Neural-network predictions for known or invented materials (not calculations).

crystal; space group; functional; result
ZnSF2; R3; ML-r2SCAN shifted to the HSE06 gap; α at 589 nm (direct transitions only) 0.0 per μm
Sc2MgS; R-3m; ML-r2SCAN+rVV10; interband part of Im ε(ω) at a photon energy of 0.75 eV 31.3
Fe3Ni11W; P-31m; ML-r²SCAN; interband part of Im ε(ω) at a photon energy of 1 eV 56
Li₄CrAsAuO₉; P-1; ML-r2SCAN+rVV10; splitting between the lowest and second-lowest conduction bands 0.23 eV
Ba5Fe4Se11; Pmn21; ML-r2SCAN+rVV10; predicted ∂E_g/∂(ln V) 1.55 eV
Bi₅Ga₂O₂; Imma; ML-r²SCAN; electronic density of states at the Fermi level N(E_F) 0.232 per eV per atom
Cs₉K₇Rb₃TlBr₂₂; C2/m; ML-r2SCAN+rVV10 shifted to the HSE06 gap; theoretical maximum power conversion efficiency of a 0.5 μm thick solar cell from direct absorption 5.0 %
tungsten dinitride; P-6m2; ML-r²SCAN; magnitude of d_h 0.00 pC/N